Machine-learning estimates, not calculations

## NbIr (101) [P4/mmm] covered by Co$_{2}$AlSi$_{2}$ (11$\bar{2}$0) [P$\bar{3}$m1]
estimated r²SCAN+rVV10 results
interface separation energy: 4.08 J/m²

## Y$_{2}$BiO$_{2}$ (001) [I4/mmm] covered by Nb (111) [Im$\bar{3}$m]
estimated r²SCAN+rVV10 results
interface separation energy: 2.92 J/m²

## I4/mcm W2B(101) on I-4 Cu2ZnSnS4(100)
estimated r²SCAN+rVV10 results
remark: this method failed a lab check: work of separation
interface separation energy: 2.52 J/m²

## TbN (100) [Fm$\bar{3}$m] covered by Ni$_{2}$Si (001) [Pnma]
estimated r²SCAN+rVV10 results
remark: this method failed a lab check: work of separation
interface separation energy: 2.34 J/m²

## LaSn$_{3}$ (111) [Pm$\bar{3}$m] covered by Th (100) [Fm$\bar{3}$m]
estimated r²SCAN+rVV10 results
interface separation energy: 2.14 J/m²

## GaN (110) [F$\bar{4}$3m] covered by Ag (110) [Fm$\bar{3}$m]
estimated r²SCAN+rVV10 results
remark: this method failed a lab check: work of separation
interface separation energy: 1.28 J/m²

## Sb$_{2}$S$_{3}$ (100) [Pnma] covered by Rb$_{3}$AuO (110) [Pm$\bar{3}$m]
estimated r²SCAN+rVV10 results
interface separation energy: 0.57 J/m²

## SrZrN$_{2}$ (10$\bar{1}$4) [R$\bar{3}$m] covered by HfIr$_{3}$ (100) [Pm$\bar{3}$m]
estimated r²SCAN+rVV10 results
remark: this method failed a lab check: work of separation
interface separation energy: 2.08 J/m²

## Ca(111) on MoO3(100) (molybdite structure)
estimated r²SCAN+rVV10 results
remark: this method failed a lab check: a work of adhesion's change between two substrates
work of interfacial separation per unit area: 4.07 J/m²

## Ta$_{2}$C (0001) [P$\bar{3}$m1] covered by ZrB$_{12}$ (100) [Fm$\bar{3}$m]
estimated r²SCAN+rVV10 results
interface separation energy: 4.93 J/m²

## RbSmSe$_{2}$ (10$\bar{1}$4) [R$\bar{3}$m] covered by TaN (11$\bar{2}$0) [P$\bar{6}$2m]
estimated r²SCAN+rVV10 results
remark: this method failed a lab check: work of separation
interface separation energy: 0.75 J/m²

## CoPt (001) [P4/mmm] covered by Ta$_{5}$N$_{6}$ (0001) [P6$_{3}$/mcm]
estimated r²SCAN+rVV10 results
interface separation energy: 2.91 J/m²

## YB$_{2}$ (11$\bar{2}$0) [P6/mmm] covered by V$_{2}$C (010) [Pbcn]
estimated r²SCAN+rVV10 results
interface separation energy: 3.97 J/m²

## CsBr (110) [Pm$\bar{3}$m] covered by NbP (101) [I4$_{1}$md]
estimated r²SCAN+rVV10 results
remark: this method failed a lab check: work of separation
interface separation energy: 0.62 J/m²

## film of Cu (111) on fluorite-type CaF$_{2}$ (111)
estimated r²SCAN+rVV10 results
remark: this method failed a lab check: a work of adhesion's change between two substrates
work of interfacial separation per unit area: 0.45 J/m²

## MgPSe$_{3}$ (0001) [R$\bar{3}$] covered by Ga$_{2}$O$_{3}$ (01$\bar{1}$2) [R$\bar{3}$c]
estimated r²SCAN+rVV10 results
interface separation energy: 0.36 J/m²